Estimated by a model fitted to DFT

surrogate DFT (r2SCAN) run on Al2O3 [C2/m], W migration by the interstitial mechanism, θ-phase, charge +4 finished: migration barrier = 1.75 eV
ML-predicted hybrid DFT (HSE06) run on 4H-SiC [P6₃mc, hexagonal], (Ge_Si + Niᵢ) complex (remark: shallow levels aren't counted) finished: (2+/+) CTL above the VBM = 0.12 eV